Estimates from a network trained on simulations (not calculations):

Calculations on the BaTiO3/Ba0.5Ca0.5TiO3 heterojunction, strained to Sr0.5Pb0.5Hf0.75Ti0.25O3 (001) with an ML model of a dielectric-dependent hybrid + spin-orbit coupling (remark: this method failed a lab check) yield an Ev(first layer) - Ev(second layer) of 0.09 eV. Calculations on Sr0.5Ca0.5SnO3/SrZr0.5Sn0.5O3 on Ba0.5Pb0.5Zr0.5Ti0.5O3(001) with an ML model of a dielectric-dependent hybrid + spin-orbit coupling (remark: this method failed a lab check) yield an Ev(first layer) - Ev(second layer) of -0.01 eV. With an ML model of a dielectric-dependent hybrid + spin-orbit coupling, we obtain for the β-Al0.5In0.25Ga1.25O3/β-Al0.5Ga1.5O3 heterojunction, strained to β-In0.5Ga1.5O3 (001) (remark: this method failed a lab check) an Ev(first layer) - Ev(second layer) of 0.02 eV. Calculations on the NaNbO3/SrZr0.25Ti0.75O3 heterojunction, strained to K0.5Na0.5NbO3 (001) with an ML model of a dielectric-dependent hybrid + spin-orbit coupling (remark: this method failed a lab check) yield an Ev(first layer) - Ev(second layer) of 0.00 eV. With an ML model of a dielectric-dependent hybrid + spin-orbit coupling, we obtain for the La0.5Bi0.5LuO3/Na0.5Ag0.5TaO3 heterojunction, strained to BiLuO3 (001) (remark: this method failed a lab check) an Ev(first layer) - Ev(second layer) of 0.33 eV. With an ML model of a dielectric-dependent hybrid + spin-orbit coupling, we obtain for the SrZrO3/SrZr0.5Hf0.5O3 heterojunction, strained to Sr0.5Pb0.5Zr0.25Sn0.75O3 (001) (remark: this method failed a lab check) an Ev(first layer) - Ev(second layer) of -0.01 eV. With an ML model of a dielectric-dependent hybrid + spin-orbit coupling, we obtain for the β-Al1.25Ga0.75O3/β-Al1.5Ga0.5O3 heterojunction, strained to β-Al0.75In0.5Ga0.75O3 (010) (remark: this method failed a lab check) an Ev(first layer) - Ev(second layer) of 0.08 eV. Calculations on the β-Al0.75In0.5Ga0.75O3/β-Al0.25In0.25Ga1.5O3 heterojunction, strained to β-In0.25Ga1.75O3 (001) with an ML model of a dielectric-dependent hybrid + spin-orbit coupling (remark: this method failed a lab check) yield an Ev(first layer) - Ev(second layer) of 0.02 eV. With an ML model of a dielectric-dependent hybrid + spin-orbit coupling, we obtain for the LaGaO3/Ba0.5Sr0.5TiO3 heterojunction, strained to LaGaO3 (001) (remark: this method failed a lab check) an Ev(first layer) - Ev(second layer) of -0.37 eV. Calculations on the Sr0.5Pb0.5ZrO3/PbHfO3 heterojunction, strained to LaSc0.5Lu0.5O3 (001) with an ML model of a dielectric-dependent hybrid + spin-orbit coupling (remark: this method failed a lab check) yield an Ev(first layer) - Ev(second layer) of 0.07 eV. With an ML model of a dielectric-dependent hybrid + spin-orbit coupling, we obtain for the β-Al0.75In0.5Ga0.75O3/β-Al0.25Ga1.75O3 heterojunction, strained to β-In2Te3 (−201) (remark: this method failed a lab check) an Ev(first layer) - Ev(second layer) of 0.06 eV. Calculations on the β-AlGaO3/β-AlIn0.5Ga0.5O3 heterojunction, strained to β-Al1.5In0.5O3 (001) with an ML model of a dielectric-dependent hybrid + spin-orbit coupling (remark: this method failed a lab check) yield an Ev(first layer) - Ev(second layer) of -0.17 eV. With an ML model of a dielectric-dependent hybrid + spin-orbit coupling, we obtain for Ba0.5Sr0.5Zr0.5Sn0.5O3/Ba0.5Pb0.5Zr0.5Hf0.5O3 on Ba0.5Pb0.5Zr0.5Hf0.5O3(001) (remark: this method failed a lab check) an Ev(first layer) - Ev(second layer) of -0.91 eV. With an ML model of a dielectric-dependent hybrid + spin-orbit coupling, we obtain for the KTa0.75Nb0.25O3/KNbO3 heterojunction, strained to K0.5Ag0.5NbO3 (001) (remark: this method failed a lab check) an Ev(first layer) - Ev(second layer) of -0.14 eV. With an ML model of a dielectric-dependent hybrid + spin-orbit coupling, we obtain for the NaTa0.25Nb0.75O3/LaGaO3 heterojunction, strained to Ba0.5Pb0.5TiO3 (001) (remark: this method failed a lab check) an Ev(first layer) - Ev(second layer) of 0.09 eV. Calculations on the Ca0.5Pb0.5HfO3/BiGaO3 heterojunction, strained to CaTiO3 (001) with an ML model of a dielectric-dependent hybrid + spin-orbit coupling (remark: this method failed a lab check) yield an Ev(first layer) - Ev(second layer) of 0.22 eV. With an ML model of a dielectric-dependent hybrid + spin-orbit coupling, we obtain for the K0.5Ag0.5TaO3/LaScO3 heterojunction, strained to GdScO3 (001) (remark: this method failed a lab check) an Ev(first layer) - Ev(second layer) of 0.19 eV. With an ML model of a dielectric-dependent hybrid + spin-orbit coupling, we obtain for the SrTi0.75Ge0.25O3/LaAl0.5In0.5O3 heterojunction, strained to SrTiO3 (001) (remark: this method failed a lab check) an Ev(first layer) - Ev(second layer) of 0.35 eV. Calculations on the Ca0.5Pb0.5HfO3/SrHfO3 heterojunction, strained to Sr0.5Pb0.5SnO3 (001) with an ML model of a dielectric-dependent hybrid + spin-orbit coupling (remark: this method failed a lab check) yield an Ev(first layer) - Ev(second layer) of 1.47 eV. With an ML model of a dielectric-dependent hybrid + spin-orbit coupling, we obtain for the BaZr0.75Hf0.25O3/Sr0.5Pb0.5HfO3 heterojunction, strained to LaInO3 (001) (remark: this method failed a lab check) an Ev(first layer) - Ev(second layer) of -1.12 eV. With an ML model of a dielectric-dependent hybrid + spin-orbit coupling, we obtain for the LaSc0.25Lu0.75O3/PbZr0.5Hf0.5O3 heterojunction, strained to YInO3 (001) (remark: this method failed a lab check) an Ev(first layer) - Ev(second layer) of -0.32 eV. With an ML model of a dielectric-dependent hybrid + spin-orbit coupling, we obtain for the β-In0.5Ga1.5O3/β-Al0.75Ga1.25O3 heterojunction, strained to β-Al0.25In0.5Ga1.25O3 (001) (remark: this method failed a lab check) an Ev(first layer) - Ev(second layer) of 0.05 eV. With an ML model of a dielectric-dependent hybrid + spin-orbit coupling, we obtain for the SrHf0.5Sn0.5O3/AgNbO3 heterojunction, strained to SrTiO3 (001) (remark: this method failed a lab check) an Ev(first layer) - Ev(second layer) of -1.51 eV. Calculations on Sr0.5Pb0.5Zr0.75Hf0.25O3/BaZrO3 on PbSnO3(001) with an ML model of a dielectric-dependent hybrid + spin-orbit coupling (remark: this method failed a lab check) yield an Ev(first layer) - Ev(second layer) of 1.19 eV. With an ML model of a dielectric-dependent hybrid + spin-orbit coupling, we obtain for BaSnO3/LaScO3 on LaLuO3(001) (remark: this method failed a lab check) an Ev(first layer) - Ev(second layer) of -0.42 eV. Calculations on the β-Al0.75In0.25GaO3/β-Al0.75Ga1.25O3 heterojunction, strained to β-Sc2O3 (001) with an ML model of a dielectric-dependent hybrid + spin-orbit coupling (remark: this method failed a lab check) yield an Ev(first layer) - Ev(second layer) of 0.01 eV. With an ML model of a dielectric-dependent hybrid + spin-orbit coupling, we obtain for the LaGa0.75Lu0.25O3/BaTiO3 heterojunction, strained to KTaO3 (001) (remark: this method failed a lab check) an Ev(first layer) - Ev(second layer) of -0.07 eV. With an ML model of a dielectric-dependent hybrid + spin-orbit coupling, we obtain for β-In0.5Ga1.5O3/β-Al1.5In0.25Ga0.25O3 on β-Al0.5Ga1.5O3(−201) (remark: this method failed a lab check) an Ev(first layer) - Ev(second layer) of 0.55 eV. Calculations on the Ca0.5Pb0.5HfO3/LaAl0.5Sc0.5O3 heterojunction, strained to LaInO3 (001) with an ML model of a dielectric-dependent hybrid + spin-orbit coupling (remark: this method failed a lab check) yield an Ev(first layer) - Ev(second layer) of 0.88 eV. Calculations on the β-Al0.25In0.25Ga1.5O3/β-AlIn0.25Ga0.75O3 heterojunction, strained to β-Al0.75In0.5Ga0.75O3 (010) with an ML model of a dielectric-dependent hybrid + spin-orbit coupling (remark: this method failed a lab check) yield an Ev(first layer) - Ev(second layer) of 0.10 eV. With an ML model of a dielectric-dependent hybrid + spin-orbit coupling, we obtain for KNbO3/AgTaO3 on PbHf0.5Ge0.5O3(001) (remark: this method failed a lab check) an Ev(first layer) - Ev(second layer) of -0.37 eV. Calculations on La0.5Y0.5InO3/LaGaO3 on BaZrO3(001) with an ML model of a dielectric-dependent hybrid + spin-orbit coupling (remark: this method failed a lab check) yield an Ev(first layer) - Ev(second layer) of -0.03 eV.